Formula  Symmetry  System  Functional  Heat of solution ΔH_sol from the pure element [eV]
C  #194  isolated Al impurity  ML-r2SCAN+rVV10  6.0
Sn  #223  isolated Zn impurity  ML-r²SCAN  0.5
Rh  Fm-3m  dilute La solute  ML-r²SCAN  0.4